Rough figures, taken from calculations and perturbed at random

formula  case  method  remark  binding energy (positive if they attract) (C_O(+2) + Ge_Al(+1) → C_O–Ge_Al(+3)) [eV]
sapphire (Al2O3)  Ge on the Al site complexed with C on the O site (GeAl–CO)  approximate HSE06  C_O–Ge_Al(+3) has rearranged away from the named sites  0.54